Machine-learning estimates, not calculations

Crystal & Functional & Remark & Separation work [J m⁻²] \\
\hline
P63/mmc PtSn(10-10) on P21/m Bi2In4S9(001) & surrogate r2SCAN+rVV10 & this method failed a lab check: work of separation & 1.02 \\
I4/mcm W5Si3(100) on R-3m RbDyS2(0001) & surrogate r2SCAN+rVV10 & this method failed a lab check: work of separation & 0.35 \\